None of the values below was calculated or measured; each is a machine-learned estimate of what the named method would yield. Some random noise has been added.

Our ML-predicted HSE06 estimate of the binding energy (neutral pair relative to its separate neutral parts, positive if bound) for a defect pair in silicon with an interstitial Li atom next to the Cu interstitial is about 0.6 eV.
Turning to the Li interstitial trapped by a monovacancy with two Zn substituted in its first shell in Si (remark: all defects neutral), the ML-predicted HSE06 interstitial trapping energy amounts to 1.83 eV.
The table lists the ML-predicted HSE06 interstitial-to-cluster binding energy for the Na_i defect attached to a vacancy whose nearest neighbours include three S in Si (Fd-3m) (remark: all defects neutral) as about 2.8 eV.
With exchange and correlation described by ML-predicted HSE06, the binding energy (cost of moving the two defects far apart, all species neutral) for one Pt atom in an interstitial position with Cu occupying one Si site as its nearest neighbour in SiGe (F-43m) is about 1.90 eV.
If ML-predicted HSE06 is used for the 1NN complex of B at an interstitial site with Sb substituting for Ge in germanium, the resulting binding energy (neutral pair relative to its separate neutral parts, positive if bound) is about 0.5 eV.
At the ML-predicted HSE06 level, the binding energy (cost of moving the two defects far apart, all species neutral) for the first-neighbour pair formed by one Pd atom in place of a host Ge atom and Si on a host lattice site in germanium is 0.58 eV.
We consider interstitial Sc attached to a complex of one vacancy and one Te on adjoining lattice sites in Si, for which the ML-predicted HSE06 sequential binding energy (energy with which the preformed neutral cluster holds one further neutral interstitial) is 2.9 eV.
